Machine-learning estimates, not calculations

ML-predicted r2SCAN gives the +3 state of interstitial N in Cu2O in Pn-3m (cuprite) a migration enthalpy of 1.04 eV.
ML-estimated r2SCAN predicts that the +1 state of Sn_Si + V_Si complex in Si (diamond-cubic) has a migration enthalpy of 1.72 eV.